Machine-learning estimates for materials that may not exist (not first-principles results)

[ML-r2SCAN] Ga5RhV (space group #123): rms Fermi velocity = 5.41 ×10⁵ m/s
[ML-r2SCAN] Co10Y3La2Si10 (space group #12): rms Fermi velocity = 2.77 ×10⁵ m/s